Estimates for ideal, clean interfaces

- ZrSi2-type hafnium digermanide (001)/trigonal Ni₂In₃ (0001) stack: ML-estimated r²SCAN+rVV10 ideal work of separation 1.7 J m⁻²
- α-CdP₂ (010)/chalcopyrite CuBS₂ (101) stack: ML-estimated r²SCAN+rVV10 ideal work of separation 0.8 J m⁻²
- orthorhombic chrome carbide (101)/tetragonal zinc silicon arsenide (101) stack: ML-estimated r²SCAN+rVV10 (remark: this method failed a lab check: work of separation) ideal work of separation 2.1 J m⁻²
- cubic LaPb₃ (100)/rhombohedral gallium fluoride (101̄4) stack: ML-estimated r²SCAN+rVV10 (remark: this method failed a lab check: work of separation) ideal work of separation 1.6 J m⁻²